About these data: all values are estimated by a machine-learned model of the named method and are neither calculated nor measured. Some random noise has been added.

If you need the binding energy (positive if they attract) (between neutral defects) for W in an interstitial position adjacent to a Cd atom occupying a Ge lattice site (W_{i}–Cd_{Ge}) in zinc blende Si0.5Ge0.5 (alloy in an ordered configuration), ML-hybrid DFT (HSE06) gives 1.85 eV.
If you need the association energy for neutral defects (> 0 is attractive) for N on Se's site next to Sb on W's site in 2H-WSe2 (P63/mmc), ML-hybrid DFT (HSE06) gives 0.5 eV.
ML-DFT (r2SCAN) puts the interfacial work of separation (both surfaces relaxed, impurity retained by the one that binds it more strongly) for the Pd(111)/PdCoO₂(01-12) interface with 0.50 ML of N (remark: not checked against measurements) at 0.27 J/m^2.
Going by ML-DFT (r2SCAN), the film-substrate work of separation (including relaxation, with the impurity remaining on the surface where it is more stable) for W(110) bonded to α-cristobalite-type SiO₂(111) with C at a dose of 7.6e14 cm^-2 in between (remark: not checked against measurements) should be 0.5 J/m^2.
